Machine-learning estimates, not calculations

With ML-predicted r2SCAN+rVV10, we obtain for Ti3Al(0001) [P63/mmc] grown on BiNbO4(100) [Pnna] (remark: this method failed a lab check: work of separation) an interface separation energy of 3.3 J/m².

Calculations on W5Si3(110) [I4/mcm] grown on NbSb2(10-1) [C2/m] with ML-predicted r2SCAN+rVV10 yield an interface separation energy of 2.3 J/m².

With ML-predicted r2SCAN+rVV10, we obtain for ScSi(010) [Cmcm] grown on Sb2AsS2(20-1) [C2/m] (remark: this method failed a lab check: work of separation) an interface separation energy of 1.3 J/m².

Calculations on Fddd TiSi2(010) on Fm-3m CaO(100) with ML-predicted r2SCAN+rVV10 (remark: this method failed a lab check: work of separation) yield an interface separation energy of 0.9 J/m².

With ML-predicted r2SCAN+rVV10, we obtain for YNi2(111) [Fd-3m] grown on SiO2(100) [P43212] (remark: this method failed a lab check: work of separation) an interface separation energy of 3.7 J/m².

With ML-predicted r2SCAN+rVV10, we obtain for C2/c LaNbO4(22-1) on P-421m BaS3(101) an interface separation energy of 1 J/m².

With ML-predicted r2SCAN+rVV10, we obtain for Pt(100) [Fm-3m] grown on YbHg(100) [Pm-3m] an interface separation energy of 4.4 J/m².

Calculations on Fm-3m NbN(100) on I-42d AgAlSe2(110) with ML-predicted r2SCAN+rVV10 (remark: this method failed a lab check: work of separation) yield an interface separation energy of 1 J/m².